{"formula": "Al(110) [Fm-3m] deposited on PtSn(10-10) [P63/mmc]", "xc": "ML-r2SCAN+rVV10", "contact potential [eV]": -0.33}
{"formula": "Na5CoO4", "sg": "C2/m", "xc": "ML-r2SCAN shifted to the HSE06 gap", "onset of direct absorption at 1 per μm [eV]": 3.15}
{"formula": "Zn2Sn2As3P", "sg": "C2", "xc": "ML-r2SCAN+rVV10 and r2SCAN", "largest longitudinal e [C/m²]": 0.09}
{"formula": "GaAs1−xPx (x = 0.6875)/AlxGa1−xP (x = 0.5) heterostructure, strained to GaP (001)", "xc": "ML-HSE06 + spin-orbit coupling", "predicted first layer's gap [eV]": 1.93}
{"formula": "CaCuF4", "sg": "C2/c", "xc": "ML-r2SCAN+U", "largest spin moment within a sphere [μB]": 0.79}
{"formula": "CaSb2RuN8", "sg": "P2/m", "case": "at a temperature of 300 K", "xc": "ML-r²SCAN", "median speed (heat carriers) [km/s]": 3.23}
{"formula": "FrRuCl6", "sg": "R-3m", "xc": "ML-r2SCAN+rVV10", "hole mass (in the ab plane) [m_e]": 2.66}
{"formula": "Sc3Co2Ga2", "sg": "Immm", "xc": "ML-r²SCAN", "states at the Fermi level [per eV per atom]": 0.540}
{"formula": "amorphous Si72Ba22Ti6 oxynitride with 16% N", "xc": "ML-r2SCAN+rVV10", "remark": "a learned potential made the glass", "mean coordination of the cations": 4.83}
{"formula": "AuMg2AgGa", "sg": "I4mm", "xc": "ML-r²SCAN", "density [g/cm³]": 7.79}
{"formula": "Cs3Na2GaMo4O16", "sg": "I-42d", "xc": "ML-r²SCAN", "gap slope with pressure [meV/GPa]": 5}
{"formula": "Cu3Pt2Al2", "sg": "C2/m", "xc": "ML-r²SCAN", "least unscreened plasma energy over polarisations [eV]": 5.72}